Estimates, from a fitted model

For each compound: ML-estimated second-order elastic constant C33 [GPa]; ML-estimated heat conductivity [W/m·K]
Zn$_2$In, 90, 88
TaGa$_2$, 260, 13.6
Ti$_6$O$_{13}$, 420, 8.5
Bi$_3$AsSe$_3$, 55, 0.57
Hf$_{0.98}$Sc$_{0.02}$B$_{1.97}$, 450, 111
Al0.72Sc0.28N, 250, 10.9
Mn$_{3.62}$Sn$_{0.38}$ (P6$_3$/mmc), 180, 5.1
AlTe (aluminum monotelluride), 50, 7.9
Tl$_{0.05}$Rb$_{0.95}$F$_2$ (P4$_2$/mnm), 35, 1.10
V$_3$Sn$_2$, 210, 4.99
MnCl$_4$ (manganese tetrachloride), 23, 1.53
Zn$_2$Zr$_6$Co, 150, 10.1
Sr$_{0.044}$Hf$_{0.044}$Ga$_{0.0365}$Al$_{0.8755}$N, 330, 8.0
K$_2$Ca$_3$Cr$_3$HgO$_{14}$, 90, 1.64
F$_2$ (P6$_3$/mmc), 11, 2.47
Ba$_{0.98}$Mn$_{0.02}$O$_2$H$_2$, 42, 2.88
Ti$_5$Hg$_3$, 160, 14.5
BaMnCoO6, 120, 2.81
BaAlBrF$_4$, 77, 1.46
LuPt$_2$B$_2$C (I4/mmm), 410, 15.6
Er$_3$Lu$_4$As$_3$O$_{18}$, 250, 2.80
CeBiPt$_2$, 190, 12.0
YNi2B2N, 290, 24.4
TiB$_{1.57}$Sn$_{0.4}$, 350, 36.2